NiTiO3 (10-11) (R-3)/Pb2O3 (10-1) (P21/c) stack; ML-r2SCAN+rVV10 with HSE06 band edges; VBO (NiTiO3 relative to Pb2O3): -0.40 eV